Ba2CaLaSe4 (P2/m) was studied in ML-r2SCAN+rVV10, where its intraband plasma frequency equals 3.05 eV.

Within ML-HSE06, the (11-1) surface of Sr5Mn3CS2N7 (C2/m) (from the bulk band edges) is found to have an ionization potential of 3.78 eV.

GaSbSe4 (#40) was studied in ML-r2SCAN+rVV10, where its formation enthalpy equals -0.34 eV per atom.

Within ML-r2SCAN+rVV10 with HSE06 band edges, CuAu(101) on BeAl2O4(100) (olivine structure) is found to have an n-SBH of 5.48 eV.

Within ML-r2SCAN+rVV10 with HSE06 band edges, the cubic NiAl(110)/orthorhombic MgNb2O6(100) interface, lattice match 2 (remark: this method failed a lab check) is found to have an n-SBH of 1.59 eV.

GaAs/AlxGa1−xAs (x = 0.5625) (substrate: In0.82Al0.18As(001)) was studied in ML-HSE06 + spin-orbit coupling (remark: this method failed a lab check), where its CBO (second layer − the first layer) equals 0.53 eV.

SrAg2PdF6 (#14) was studied in ML-r²SCAN (remark: without LO-TO splitting), where its maximum zone-center phonon frequency (no LO-TO splitting) equals 480 cm^-1.

RhPt5Zn4 (104) (#123) was studied in ML-r²SCAN, where its vacuum work function equals 5.07 eV.

Ti2CoN (023) (#63) was studied in ML-r²SCAN, where its vacuum work function equals 3.87 eV.

Within ML-r²SCAN, Sc7AgBi8Pd40 (#139) is found to have an intraband plasma frequency of 2.90 eV.

lithium scandium bromide (#5) was studied in ML-r2SCAN+rVV10, where its average electron effective mass equals 4.2 mₑ.

cubic MgCu2(111) on rhombohedral MoS2(0001) was studied in ML-r2SCAN+rVV10 (remark: this method failed a lab check), where its separation work equals 1.09 J/m^2.

Within ML-r²SCAN, Na2ZnO8 (#124) is found to have a hole effective mass of 4.6 mₑ.

N_Se in LaSe3 (#113) was studied in ML-r2SCAN+rVV10 with HSE06 band edges (remark: further charges may be stable), where its acceptor ionization energy (0/-) equals 0.89 eV.

Within ML-r²SCAN, HoPtGe (013) (#62) is found to have an E_surf of 1.44 J/m^2.

SrDy2S4 (#62) was studied in ML-r²SCAN, where its εs equals 15.5.